Rough figures, taken from calculations and perturbed at random

compound; symmetry; system; theory; remark; result
zircon-type HfSiO4; -; V_Hf-H_i associate; approximate hybrid DFT (HSE06); v_Hf(-4) may not be converged; binding energy (positive if they attract) (Fermi level at mid-gap) 3.14 eV
monoclinic HfO2; -; F_O-N_i associate; approximate hybrid DFT (HSE06); "F_O–N_i can rearrange into a lower defect; N_i can rearrange into a lower defect"; binding energy (positive if they attract) (F_O(+1) + N_i(+3) → F_O–N_i(+4)) -0.22 eV
4H-SiC; No. 186; B_C-V_C associate; approximate hybrid DFT (HSE06); -; binding energy (positive if they attract) (B_C(-1) + v_C(+2) → B_C–v_C(+1)) 1 eV
rhombohedral LaAlO3; No. 167; Mg_Al-N_O associate; approximate hybrid DFT (HSE06); -; binding energy (positive if they attract) (Mg_Al(-1) + N_O(0) → Mg_Al–N_O(-1)) 0.25 eV